Estimates, from a fitted model

Columns: ML-estimated θ_D [K]; ML-estimated modulus of compression [gigapascals]; ML-estimated melting point T_m [kelvin]; ML-estimated highest optical mode frequency [cm⁻¹]; ML-estimated shear modulus [GPa]
Co₂V₄O | 439 220 1700 500 85
N₂Zr₈MgBr₆ (I4₁/amd, tetragonal) | 268 77 1600 510 38.6
Y2Re3Si5 | 367 178 2100 470 90
FeGa₂.₉₄Al₀.₀₆ | 410 98 1000 350 70
Cd₂Zr₁₂P₇ | 355 134 2200 380 76
CaFe₀.₃₇Pd₀.₆₃As₂ | 276 76 1300 270 34.9
Sr₂Ca₂B₄O₁₀ | 460 84 1600 1400 39.3
Os₂O | 321 320 2000 440 115